Machine-learning estimates for materials that may not exist:

Crystal & Space group & Theory & Remark & Estimated bandgap [eV] \\
\hline
AlOBr & Pca21 & ML-HSE06+D3 & - & 4.7 \\
BaVO₅N & Imm2 & ML-HSE06+D3 & - & 3.5 \\
RhPdTe₃ & P6₃mc & ML-HSE06 & - & 0.0 \\
ZnBaS₂ & Pnma & ML-HSE06+D3 & - & 2.9 \\
KLiPbSe2 & C2/m & ML-HSE06 & - & 2.1 \\
Li₂₁Am₃GaSbPb₂O₂₄ & P1̄ & ML-HSE06 & - & 2.2 \\
ZnN₂O₂F₄ & Pmmn & ML-HSE06 & - & 3.0 \\
MnCd₃Te₄ & Pmm2 & ML-HSE06 & - & 1.9 \\
Nd3MnTe2 & Immm & ML-HSE06 & 4f levels left out & 0.0 \\
RbAsH & Imm2 & ML-HSE06 & - & 1.6 \\
Ba3Pd2S & Cmmm & ML-HSE06 & - & 0.0 \\
Bi₄NaTe₄AsS₄ & R3m & ML-HSE06 & - & 0.9 \\
Ni₂Ta₂O₇ & Fd3̄m & ML-HSE06 & - & 3.9 \\
Zr₂MnLaN₄ & Cmcm & ML-HSE06 & - & 0.0 \\
Pt₃Pd & I4/mmm & ML-HSE06 & - & 0.0 \\
Ni₂CrZnBe₂Sc₂O₁₀ & C2 & ML-HSE06 & - & 2.1 \\
Ta₂Se & Pmna & ML-HSE06 & - & 0.0 \\
W₂GaLiO₈ & C2/c & ML-HSE06 & - & 4.7 \\
Nb₇NiLi₂₄O₂₈ & P1 & ML-HSE06 & - & 1.5 \\
AlMg₂SbN₄ & Pc & ML-DD-RSH-CAM with spin-orbit coupling & - & 4.2 \\
Sn₃PtO₅ & Im3̄m & ML-HSE06 & - & 0.3 \\
NiCuSrF₆ & P4₂nm & ML-HSE06 & - & 4.2 \\
ZrSc₂BaSe₄ & I222 & ML-HSE06 & - & 0.0 \\
CuAu5Se3 & P21/m & ML-HSE06 & - & 0.0 \\
ordered Cs₀.₇₅Rb₀.₂₅InTe₂ & Pnma & ML-DD-RSH-CAM with spin-orbit coupling & - & 2.2 \\
MoHfMgO₆ & P4₂nm & ML-HSE06 & - & 3.1 \\
Li6Mn2In8Ni2O21 & C2/m & ML-HSE06 & - & 3.2 \\
BaSrLa2Bi2O8 & P21/m & ML-HSE06 & - & 3.2 \\
KAgCaSeS2 & Cmcm & ML-HSE06 & - & 1.4 \\
SnZnCs₂S₄ & I4̄ & ML-G0W0 with spin-orbit coupling & - & 4.0 \\
C3H8NO5P & P21/c & ML-HSE06 & - & 6.9 \\
CrGaCuSi₂NiO₉ & P2/c & ML-HSE06 & - & 3.3 \\